According to ML-r²SCAN, Ca2Ga2NSr2 (space group I4_1/amd, No. 141) has a shear modulus G of 32.6 GPa.
According to ML-r²SCAN, AuCo6LaZn3 (space group P4mm, No. 99) has a bulk modulus K of 119 GPa.
According to ML-r²SCAN, manganese in iridium at 750 K has a Gibbs free energy of grain boundary segregation of -0.15 eV.
At the ML-r²SCAN level, Cd2Se3Sr (space group Cc, No. 9) shows a shear modulus G of 8.6 GPa.
According to ML-r2SCAN and r2SCAN+rVV10, InSScTe (space group Cc, No. 9) has a static dielectric constant κ of 32.0.
According to ML-r²SCAN, AgBi2Te4 (space group R-3m, No. 166) has a predicted band gap E_g of 0.00 eV.
At the ML-HSE level, Ba3BeO10Re2Sc (space group P1, No. 1) shows a m_e* of 1.86 m_e.
According to ML-HSE, Cu2MnSrTe2Se2 (space group C2) has a predicted band gap E_g of 0.00 eV.
At the ML-r²SCAN level, Ga2HgS5Se2Y2 (space group P-1, No. 2) (remark: without LO-TO splitting) shows an ω_max(Γ) of 368 cm-1.
At the ML-r2SCAN+rVV10 level, gallium-silicon-sulfur glass (25 at.% Ga, 12 at.% Si and 63 at.% S) (remark: a learned potential made the glass) shows a modulus of elasticity in tension of 27.6 GPa.
According to ML-HSE, CsSr4Bi2Sb5O20 (space group P-1) has an ion-clamped dielectric constant of 3.63.
According to ML-r2SCAN+rVV10, AcSe3Sn (space group I4, No. 79) has a shear modulus G of 20.3 GPa.